Machine-learning estimates, not calculations

Task: estimate the ML-predicted r2SCAN result for Be migration by the vacancy mechanism in GeO2 (P42/mnm) (rutile, on Ge's site, paired with a vacancy of Ge, charge -6).
Answer: migration energy 2.28 eV

Q: What does ML-estimated HSE06 give for calcium on the cerium site paired with the cerium vacancy in fluorite CeO2?
A: The binding energy (attraction positive) for Ca_Ce(-2) + v_Ce(+1) → Ca_Ce–v_Ce(-1) is 0.93 eV.

Task: estimate the ML-HSE06 result for the 1NN complex of an interstitial Be atom with N substituting for Si in Si-I (remark: shallow levels aren't counted).
Answer: transition level below conduction band (+1/-1) 0.12 eV

Q: What does surrogate HSE06 give for Ni on Ga's site next to interstitial Mn in zinc-blende GaAs (remark: shallow levels aren't counted)?
A: The +1/0 charge-state transition energy above the VBM is 0.63 eV.